Estimated by a model fitted to DFT

We ran surrogate r²SCAN+rVV10 on the InTe(100)/Ba2OTe(001) interface (remark: this method failed a lab check: work of separation) and found that its W_sep is 0.4 J/m².

When a film of Mg(0001) on wolframite-type MgWO4(010) is calculated with surrogate r²SCAN+rVV10 (remark: this method failed a lab check: a work of adhesion's change between two substrates), the W_sep is 0.6 J/m².

When the SnSe(010) [Cmcm]/NaBr(100) interface is calculated with surrogate r²SCAN+rVV10, the W_sep is 0.3 J/m².

We ran surrogate r²SCAN+rVV10 on a film of Ta(110) on Y-terminated aluminium diboride-type YB2(0001) (remark: this method has passed no lab check, and failed one on pairs that react) and found that its W_sep is 2.9 J/m².

When the Ba2ZnAs2(010)/YPtSb(110) interface is calculated with surrogate r²SCAN+rVV10, the W_sep is 0.8 J/m².

We ran surrogate r²SCAN+rVV10 on the FePt(100)/TaGe2(10-11) interface and found that its W_sep is 3.8 J/m².

We ran surrogate r²SCAN+rVV10 on the Rh(100)/Rh2S3(100) interface (remark: this method failed a lab check: work of separation) and found that its W_sep is 2.9 J/m².

We ran surrogate r²SCAN+rVV10 on the YPt2(111)/Nb2AlC(0001) interface and found that its W_sep is 5 J/m².

We ran surrogate r²SCAN+rVV10 on P63/mmc Nb2GaC(0001) on Fm-3m LaSe(100) and found that its W_sep is 2 J/m².

We ran surrogate r²SCAN+rVV10 on Fm-3m RbI(110) on Pnma GdGaO3(100) and found that its W_sep is 0.6 J/m².

When Fm-3m Cu(110) on R-3m RbLaS2(0001) is calculated with surrogate r²SCAN+rVV10 (remark: this method failed a lab check: work of separation), the W_sep is 0.3 J/m².

We ran surrogate r²SCAN+rVV10 on Im-3m W(111) on Pm-3m MgPd(111) and found that its W_sep is 4.8 J/m².